Surrogate-model predictions

Compound & Space group & Case & Method & Remark & Result \\
\hline
rutile TiO2 & P42/mnm & Ag on Ti's site next to Ag on Ti's site & estimated HSE06 & shallow levels aren't counted & trap level Et − Ev (-4/-6) 1.47 eV \\
romarchite (SnO) & - & antimony-tin pair (Sb_Sn–Sn_i) & ML-estimated HSE06 & shallow levels aren't counted & trap level Et − Ev (+3/+1) 0.3 eV \\